Within ML-HSE06, the (001) surface of MgHg2ZnSe4 in I-42m (from the bulk band edges) is found to have an ionization energy of 6.0 eV.
the magnesium carbodiimide(110) surface in I-42d (from the bulk band edges) was studied in ML-r²SCAN, where its ionization energy equals 6.4 eV.
Within ML-r²SCAN, the C7H9NO2(011) surface in P-1 (from the bulk band edges) is found to have an ionization energy of 5.6 eV.
Within ML-r²SCAN, the MgTa2ZnO6F2(20-1) surface in C2/m (from the bulk band edges) is found to have an ionization energy of 8.2 eV.
the double perovskite Sr2AlSbO6(100) surface (from the bulk band edges) was studied in ML-r²SCAN, where its ionization energy equals 5.0 eV.
Within ML-r²SCAN, the Zn2SeO5(001) surface in C2/c (from the bulk band edges) is found to have an ionization energy of 7.3 eV.
Within ML-r²SCAN, the barium metaniobate(100) surface in Amm2 (from the bulk band edges) is found to have an ionization energy of 5.6 eV.
Within ML-r2SCAN+rVV10, the OsSe2Cl12(010) surface in Fdd2 (from the bulk band edges) is found to have an ionization energy of 6.8 eV.
Within ML-HSE06, the (131) surface of Ag2Pb(AsS3)2F2 in Cmce (from the bulk band edges) is found to have an ionization energy of 6.2 eV.
Within ML-r²SCAN, the YZr4Al3P4O24(2-21) surface in P-1 (from the bulk band edges) is found to have an ionization energy of 7.8 eV.
Within ML-r²SCAN, the Pb3O(OH)2I2(101) surface in C2/m (from the bulk band edges) is found to have an ionization energy of 6.0 eV.
the RaCrF4(001) surface in I4/mcm (from the bulk band edges) was studied in ML-HSE06, where its ionization energy equals 5.6 eV.
Within ML-HSE06, the (001) surface of CsSb4F13 in C2/c (from the bulk band edges) is found to have an ionization energy of 7.8 eV.
Within ML-HSE06, the WMo3Se2S6(11-20) surface in P3m1 (from the bulk band edges) is found to have an ionization energy of 5.2 eV.
The (001) surface of Ba3Cu2O5 in Immm (from the bulk band edges) was studied in ML-HSE06, where its ionization energy equals 3.1 eV.
the Cs2AgInF6(210) surface in Fm-3m (from the bulk band edges) was studied in ML-r²SCAN, where its ionization energy equals 5.3 eV.